Properties predicted by machine learning for possibly hypothetical materials.

Calculations on Rb2Rh(NO3)5·H2O in P-1 with ML-r2SCAN yield a static dielectric constant κ of 4.78. With ML-r2SCAN, we obtain for Mg3InCu3Ni in Cmcm a Drude plasma energy ħΩ_p of 5.85 eV. With ML-r2SCAN+rVV10, we obtain for P21/c La2Si2O7(011) on Fdd2 Ba3P4(100) (remark: this method failed a lab check) an interfacial work of separation of 0.88 J/m². Calculations on the Zr5Ge3/AlN(0001) interface with ML-r2SCAN yield an interfacial energy per unit area (γ_int) of 2.15 J/m². Calculations on the Al0.1875Ga0.8125As/In0.3125Al0.625Ga0.0625As interface (substrate: GaAs(110)) with ML-HSE06 + SOC (remark: this method failed a lab check) yield a CBO (In0.3125Al0.625Ga0.0625As relative to Al0.1875Ga0.8125As) of 0.02 eV. With ML-r2SCAN+rVV10, we obtain for a film of Ni(001) on LiGaO2(100) (β-NaFeO2 structure) (remark: this method failed a lab check) an interfacial work of separation of 2.23 J/m². With ML-r2SCAN+rVV10, we obtain for a neutral tellurium vacancy in Ba8MgCd3As4Te6 in P-3m1 (Te-rich) a formation enthalpy of 4.42 eV. With ML-r2SCAN, we obtain for CdSiNP in Pca2_1 an electron effective mass m* of 0.35 mₑ. With ML-r2SCAN+rVV10 with HSE06 band edges, we obtain for sulfur-site fluorine in HfSnS3 in Pnma (in the growth that favours it most) (remark: further charges may be stable) a formation energy (E_F = E_g/2) of 0.62 eV. With ML-r2SCAN+U, we obtain for K2TiGeSi2O9 in P2_1/m a rigidity modulus of 43.4 GPa. With ML-r2SCAN, we obtain for a neutral O vacancy in Gd3AcO3 in C2/m (O-rich) a formation enthalpy of 6.57 eV. Calculations on the BiSi–amorphous Al2O3 interface with ML-r2SCAN (remark: a learned potential made the glass; this method failed a lab check) yield an effective gate work function φ_m,eff of 4.29 eV. With ML-RPBE, we obtain for the (001) face of Ta3Ti11Zn6Ni in Cm an energy of oxygen adsorption with the revised Perdew–Burke–Ernzerhof (RPBE) functional of -2.71 eV. With ML-r2SCAN+rVV10, we obtain for the (02-21) surface of InAl3As4 in R3m a surface energy per unit area of 1.00 J/m². Calculations on the (11-20) face of Pd7Sn in P-6m2 with ML-r2SCAN yield an electron work function of 4.75 eV. Calculations on 2L-Sr3Si4O10(OH)2 with ML-r2SCAN+rVV10 (remark: this method failed a lab check) yield a work of adhesion of 0.327 J/m².